Estimates for ideal, clean interfaces

ML-r2SCAN+rVV10 run on Pnma PtSi(101) on P4/mmm FePt(001) finished: interface separation energy = 3.69 J/m^2
ML-r2SCAN+rVV10 run on M'-GdTaO₄(001)/hexagonal ZnO(101̄0) stack finished: interface separation energy = 1.59 J/m^2
ML-r2SCAN+rVV10 run on α-Al(111)/D03 Fe₃Al(100) stack finished: interface separation energy = 3.59 J/m^2
ML-r2SCAN+rVV10 run on hexagonal Co(101̄0)/TiO₂(101) (I4₁/amd) stack (remark: this method failed a lab check: work of separation) finished: interface separation energy = 1.31 J/m^2
ML-r2SCAN+rVV10 run on Pm-3m Pd3Sn(111) on P-3m1 Ge2Sb2Te5(0001) (remark: this method failed a lab check: work of separation) finished: interface separation energy = 1.01 J/m^2
ML-r2SCAN+rVV10 run on cubic Ti₂C(111)/cubic V₃Sb(111) stack finished: interface separation energy = 4.38 J/m^2
ML-r2SCAN+rVV10 run on trigonal BaMg₂P₂(0001)/cubic AlSb(111)B stack finished: interface separation energy = 1.13 J/m^2
ML-r2SCAN+rVV10 run on B2 TiRe(111)/α2-Ti₃Al(0001) stack finished: interface separation energy = 5.1 J/m^2
ML-r2SCAN+rVV10 run on hexagonal TaSi₂(0001)/rhombohedral La₄Ti₃O₁₂(0001) stack (remark: this method failed a lab check: work of separation) finished: interface separation energy = 1.27 J/m^2
ML-r2SCAN+rVV10 run on tetragonal YSi₂(103)/hexagonal Ni₃N(0001) stack finished: interface separation energy = 3.68 J/m^2
ML-r2SCAN+rVV10 run on orthorhombic Sr₃Sn₂O₇(100)/tetragonal SnF₄(001) stack finished: interface separation energy = 0.44 J/m^2
ML-r2SCAN+rVV10 run on Pb(001) on top of Ta₂C(011̄2) (anti-CdI2 structure) (remark: this method has passed no lab check, and failed one on pairs that react) finished: work of interfacial separation per unit area = 2.2 J/m^2